Neural-network predictions for possibly hypothetical materials (not first-principles results).

Compound	Symmetry	Theory	Bulk modulus [GPa]
AlMoYC	P2/c	ML-r²SCAN	124
Sn4Be9Te13	P3m1	ML-r2SCAN+rVV10	48.0
NiGeTe	Pmn2_1	ML-r²SCAN	95
VMgP4O12	P4_2/mmc	ML-r²SCAN	93
Zn2FeGaTi2P6O24	R3	ML-r2SCAN+U	135
Nb2ThHfTe8	Cm	ML-r²SCAN	22.3
TiZrIn2	Pmmn	ML-r²SCAN	98
Y3HoW4O14	Amm2	ML-r2SCAN+U	198